# A fitted model's guesses for real and hypothetical materials

compound & method & remark & static dielectric constant \\
\hline
melt-quenched amorphous Co–Si (34 at.% Co and 66 at.% Si, ρ = 2.539 g/cm³) & ML-DFT (r2SCAN) & a learned potential made the glass & 18.7 \\
melt-quenched amorphous AlSrSiHfOx (Al:Sr:Si:Hf = 72:20:5:3) & ML-DFT (r2SCAN) & a learned potential made the glass & 9.2 \\
melt-quenched amorphous Zn-B-O-N (cation ratio Zn:B = 61:39, N/(N+O) = 0.08) & ML-DFT (r2SCAN) & a learned potential made the glass & 9.4 \\
melt-quenched amorphous InZnGaSnOx (In:Zn:Ga:Sn = 59:20:11:10) & ML-DFT (r2SCAN) & a learned potential made the glass & 15.2 \\
amorphous Ta55Sc35Ti6La4 oxide & ML-DFT (r2SCAN) & a learned potential made the glass & 20.2 \\
amorphous Hf86Y14 oxide & ML-DFT (r2SCAN) & a learned potential made the glass & 19.2 \\
amorphous Sb6Se84Ga10 & ML-DFT (r2SCAN) & a learned potential made the glass & 11.9 \\
amorphous Bi66Co19Si15 oxide & ML-DFT (r2SCAN) & a learned potential made the glass & 21.4 \\
melt-quenched amorphous Ga–In–Ge–Te (22 at.% Ga, 5 at.% In, 33 at.% Ge and 40 at.% Te) & ML-DFT (r2SCAN) & a learned potential made the glass & 21.3 \\
amorphous Zr96Co4 oxide & ML-DFT (r2SCAN) & a learned potential made the glass & 24.0 \\
amorphous Zr68Ta29Ti3 oxide & ML-DFT (r2SCAN) & a learned potential made the glass & 22.6 \\
melt-quenched amorphous TaAlSiOx (Ta:Al:Si = 74:18:8) & ML-DFT (r2SCAN) & a learned potential made the glass & 14.0 \\